Estimates, from a fitted model

# ML-estimated band gap [electronvolts]; ML-estimated modulus of compression [GPa]
NdZnAsS = 1.36 71
PdAg2.85Cu0.15Se4 = 0.60 51
RbAg2NbS4 = 2.36 21.8
K6MnTe3.75S0.25 = 2.38 18.4
Nd3TmFe4HgO13 = 1.98 169
NiO0.85Au0.15 = 1.97 182
Sn2SbSe0.31S1.69I3 = 1.57 20.3
Li1.96Na0.04O = 7.09 78
Ca3MoO6 = 2.94 123
Ba0.95Mg0.05F2 = 10.27 58
NaBSe2 (No. 166) = 2.73 20.1
Te0.4Zr0.6F4 = 5.87 18.8
TlIn2AsSe2 = 1.09 28.3
KSnAgS3 = 2.21 24.0
Ca2SmGaTe5 = 1.11 35.8
Mn0.9Zn0.1SiN2 (No. 33) = 3.59 184